Q: What does ML-r2SCAN give for Cs2NaAlF6 (Cm)?
A: The predicted band gap is 7.6 eV.